Estimated by a model fitted to DFT

ML-HSE06 gives the V_P-Fe_i pair in zinc-blende GaP (F-43m) a binding energy for all-neutral constituents of 1.78 eV.
surrogate HSE06 gives C substituting for Ge next to a K_i interstitial in SiGe, ordered as zinc blende (the real alloy is random) a binding energy of the neutral pair of 0.01 eV.
ML-estimated HSE06 gives the In_Sc-Mg_Sc complex in cubic Sc2O3 a binding energy (positive if they attract) (In_Sc(0) + Mg_Sc(-1) → In_Sc–Mg_Sc(-1)) of 0.03 eV.
surrogate HSE06 predicts that Mg replacing a Cu atom next to substitutional Ta on the Cu sublattice in cuprite (Cu2O) has a binding energy (positive if they attract) (Mg_Cu(0) + Ta_Cu(+1) → Mg_Cu–Ta_Cu(+1)) of 0.8 eV.
surrogate HSE06 gives Au on Si's site next to interstitial Cl in silicon a fixed-charge binding energy for Au_Si(0) + Cl_i(+1) → Au_Si–Cl_i(+1) of 0.85 eV.
ML-HSE06 predicts that P on O's site next to Sr on Zr's site in baddeleyite (ZrO2) has a defect-pair binding energy for P_O(+2) + Sr_Zr(-2) → P_O–Sr_Zr(0) of 1.46 eV.
ML-estimated HSE06 predicts that a nearest-neighbor pair of In in place of one Hf atom and an Al_Zr substitution in HfZrO4 (Pc) (an ordered alloy) has a binding energy (positive if they attract) (Fermi level at mid-gap) of 0.03 eV.
ML-estimated HSE06 predicts that the Mn-on-Zn substitution in the first coordination shell of the H_i defect in zinc-blende ZnSe has a fixed-charge binding energy (q = 0) of 1.09 eV.
ML-HSE06 gives one Sn atom in place of a host In atom with a single Ag atom replacing Zn as its nearest neighbour in crystalline InGaZnO4, with Ga and Zn ordered in rows a binding energy (positive if they attract) (Ag_Zn(+1) + Sn_In(+1) → Ag_Zn–Sn_In(+2)) of -0.23 eV.
estimated HSE06 gives the C_La-Sb_La complex in hexagonal La2O3 a binding energy (positive if they attract) (C_La(-1) + Sb_La(0) → C_La–Sb_La(-1)) of 1.35 eV.
surrogate HSE06 predicts that one Nb atom in place of a host Mo atom with Nb occupying one Mo site as its nearest neighbour in 2H-MoS2 has a binding energy of the pair in charge state -2 of -0.53 eV.
ML-predicted HSE06 predicts that a complex of Cu on the W sublattice and C occupying one S site at nearest-neighbour separation in 2H-WS2 (P63/mmc) has a stabilization energy of the pair in C_S(-1) + Cu_W(-1) → C_S–Cu_W(-2) of 0.23 eV.
surrogate HSE06 predicts that the Cr_i defect in the first coordination shell of substitutional Sb on the Si site in alpha-quartz SiO2 (P3221) has a binding energy evaluated at the valence band's top of -1.85 eV.
ML-HSE06 predicts that one Be atom in place of a host Ga atom and the Hf-on-Ga substitution side by side in wurtzite GaN has a binding energy of the pair in charge state 0 of 0.59 eV.
ML-predicted HSE06 predicts that one H atom in an interstitial position paired with the Cr interstitial at nearest-neighbour distance in monoclinic HfO2 has a charge-neutral pair binding energy of 2.16 eV.
estimated HSE06 predicts that one La atom in place of a host Ga atom directly beside the Hf-on-Ga substitution in zinc-blende GaAs has a neutral binding energy of 0.05 eV.
ML-HSE06 predicts that a nearest-neighbor pair of a P_S substitution and a phosphorus atom occupying a sulfur site in zinc-blende ZnS has an energy released by the reaction P_S(0) + P_S(0) → P_S–P_S(0) of 1.17 eV.
ML-predicted HSE06 gives the Au_C-Ni_C pair in 3C-SiC (F-43m) a binding energy of the neutral pair of 1.77 eV.
estimated HSE06 gives a Ge atom occupying a C site next to a Fe_i interstitial in C (Fd-3m) a charge-conserving binding energy for Ge_C(0) + Fe_i(0) → Ge_C–Fe_i(0) of 0.32 eV.
surrogate hybrid DFT (HSE06) gives a pair made of the Be interstitial and the vanadium interstitial in rhombohedral lanthanum aluminium oxide (R-3c) a binding energy (Be_i^{0} + vanadium_i^{-1} ⇌ (Be_i-vanadium_i)^{-1}, positive if bound) of 0.94 eV.
surrogate HSE06 gives the Te_N substitutional defect with a vacancy left by a missing Si atom as its nearest neighbour in beta-Si3N4 (P63/m) a E_B (neutral) of 9.72 eV.
estimated HSE06 gives a complex of a C atom occupying a F site and Zn replacing a Ca atom in CaF2 (Fm-3m) a stabilization energy of the pair in C_F(+5) + Zn_Ca(0) → C_F–Zn_Ca(+5) of 1.51 eV.
ML-estimated HSE06 predicts that a complex of lutetium substituting for aluminum and phosphorus replacing an oxygen atom in corundum (Al2O3) has a fixed-charge binding energy (q = +2) of 0.7 eV.
ML-estimated HSE06 gives the Be_Sr-V_Sr pair in tetragonal SrTiO3 (I4/mcm) a binding energy (positive if they attract) (Be_Sr(0) + v_Sr(-2) → Be_Sr–v_Sr(-2)) of 0.08 eV.
estimated HSE06 predicts that interstitial potassium next to an oxygen interstitial in cubic Y2O3 (Ia-3) has a binding energy (positive if they attract) (K_i(+1) + O_i(0) → K_i–O_i(+1)) of 0.16 eV.
surrogate HSE06 gives a nearest-neighbor pair of a Na_i interstitial and a Nb_Hf substitution in zircon-type HfSiO4 a binding energy (positive if they attract) (Nb_Hf(-2) + Na_i(-1) → Nb_Hf–Na_i(-3)) of 0.71 eV.
ML-HSE06 gives the nearest-neighbour pair of the Co interstitial and a single Cl atom replacing O in bixbyite In2O3 (Ia-3) a binding energy of the pair in charge state +3 of -0.87 eV.
ML-estimated HSE06 gives hafnium at an aluminum site next to an extra, interstitial potassium atom in w-AlN a neutral-state association energy of 1.41 eV.
estimated HSE06 predicts that substitutional Hf on the In site directly beside Al substituting for In in zinc-blende InP (F-43m) has a binding energy for E_F pinned at the conduction band's bottom of -0.03 eV.
estimated HSE06 predicts that the nearest-neighbour pair of Mg occupying one Al site and C substituting for As in zinc-blende AlAs (F-43m) has a binding energy for C_As(-1) + Mg_Al(-1) + h⁺ → C_As–Mg_Al(-1) of -0.05 eV.
estimated HSE06 predicts that the nearest-neighbour configuration of one Li atom in an interstitial position and interstitial H in wurtzite ZnO (P63mc) has a binding energy associated with H_i(+1) + Li_i(+1) → H_i–Li_i(+2) of -0.34 eV.
ML-estimated HSE06 gives C on Ge's site next to Li on Ge's site in α-quartz GeO2 (P3121) a complex binding energy, C_Ge(+1) + Li_Ge(+1) → C_Ge–Li_Ge(+2) of 1.32 eV.